crystal	space group	case	functional	remark	result
tetragonal GeO2 (110)/orthorhombic TcP3 (100)	-	-	ML-r2SCAN+rVV10 with HSE06 band edges	-	valence band step from TcP3 to GeO2 -2.67 eV
Ir (111)–YAlO3 (010) interface	-	-	ML-r2SCAN+rVV10 with HSE06 band edges	-	φ_Bn 4.37 eV
orthorhombic Pt4Si	Cmmm	(111) facet	ML-DFT-LDA	-	surface energy σ 2.08 J/m2
hexagonal Hf3InN2	P63/mmc	(10-10) facet	an ML model of the study of adsorption in HSE06 (starting from r2SCAN's structures)	-	energy of nitrogen adsorption with the Heyd–Scuseria–Ernzerhof (HSE06) functional -1.43 eV
monoclinic Cd3(PO4)2 (cadmium(II) phosphate)	P21/c	substitutional W on the P site	ML-r2SCAN with HSE06 band edges	further charges may be stable	(+1/0) CTL above the VBM 3.78 eV
monoclinic Ba2Zn2Ag	C2/c	-	ML-r2SCAN meta-GGA	-	K_0 27.0 GPa
monoclinic Ta6Ni4Te19P2O4	C2/c	-	ML-r2SCAN meta-GGA	-	elastic shear modulus 13.1 GPa
RhCu3P2	I41md	-	ML-r2SCAN meta-GGA	-	elastic shear modulus 39.1 GPa
CaAg2Zn2	I4/mmm	-	ML-r2SCAN meta-GGA	-	predicted bandgap 0.00 eV
crystalline RePt on a-HfO2	-	-	ML-r2SCAN meta-GGA	a learned potential made the glass	unrelaxed W_sep 2.10 J/m2
orthorhombic NiTa2O5	Cmmm	-	ML-r2SCAN meta-GGA	-	enthalpy of formation -2.48 eV per atom
rhombohedral Sr5LuHf2SbO13	R3	O self-interstitial	ML-r2SCAN with HSE06 band edges	further charges may be stable	(0/-1) CTL above the VBM 2.45 eV
tetragonal Mn6Sn3Pd10Pt3	I-4	-	ML-r2SCAN meta-GGA	-	direction-averaged coefficient of linear thermal expansion (CLTE) at 300 K 13.0 ppm/°C
LaCuSeS	P21/c	(11-1) surface	ML-r2SCAN+rVV10	-	surface energy σ 0.72 J/m2
tetragonal CaHCl (001)/orthorhombic Bi2MoO6 (100)	-	-	ML-r2SCAN+rVV10 with HSE06 band edges	-	valence band step from Bi2MoO6 to CaHCl 0.67 eV
MnSb/InAs (100)	-	-	ML-r2SCAN with HSE06 band edges	this method failed a lab check	φ_Bn -0.46 eV
monoclinic ZnGa2SnN4	Pc	-	ML-r2SCAN meta-GGA	-	elastic shear modulus 90 GPa
amorphous Ge11Sb4Te85	-	-	ML-r2SCAN+rVV10	a learned potential made the glass	Young's modulus of elasticity 19.4 GPa
tetragonal InCu2Si2	I4/mmm	(001) facet	ML-r2SCAN meta-GGA	-	surface energy σ 0.91 J/m2
monoclinic Hg2CdSe3	Cc	-	ML-r2SCAN and r2SCAN+rVV10	-	electronic dielectric constant 11.1
single-layer Sb2Te3 in contact with TiSe2	-	-	ML-r2SCAN+rVV10 with HSE06 band edges	this method failed a lab check	φ_Bn 0.55 eV
AgCd2AlF8	Cmmm	-	ML-r2SCAN meta-GGA	-	enthalpy of formation -2.65 eV per atom
trigonal Cs2As3P2Ru6C16	P-3m1	-	ML-r2SCAN meta-GGA	-	plasma energy 2.78 eV
V (110)–Zr-terminated SrZrO3 (010) interface	-	-	ML-r2SCAN+rVV10 with HSE06 band edges	-	φ_Bn 1.21 eV
Ti10Ga6N	P-31m	-	ML-r2SCAN meta-GGA	-	K_0 134 GPa
trigonal KCaInCl6	P-31c	-	ML-HSE06 hybrid DFT	-	predicted bandgap 5.41 eV
PbSn0.25Hf0.75O3/YLuO3 heterojunction, pseudomorphic on Sr0.5Pb0.5Zr0.75Ge0.25O3(001)	-	-	an ML model of a dielectric-dependent hybrid with spin–orbit coupling	this method failed a lab check	conduction band step from PbHf0.75Sn0.25O3 to YLuO3 3.00 eV
tetragonal Hf4AgP	P4/mcc	interchange of one Ag atom and one Hf atom, charge: 0	ML-r2SCAN meta-GGA	-	formation energy of a close antisite pair 1.88 eV
tetragonal Ca2Cu4SbAs3	P-4m2	-	ML-r2SCAN meta-GGA	-	enthalpy of formation -0.53 eV per atom
triclinic BiSb4PSe9	P-1	vacant Sb site	ML-r2SCAN+rVV10 with HSE06 band edges	further charges may be stable	(0/-1) CTL above the VBM 0.32 eV
In2O3-doped SiO2 glass (13 mol% In2O3)	-	-	ML-r2SCAN+rVV10	a learned potential made the glass	formation energy per atom -2.67 eV per atom
RhTe on AlGaN2(0001)	-	-	ML-r2SCAN meta-GGA	-	interfacial energy per unit area (γ_int) 1.45 J/m2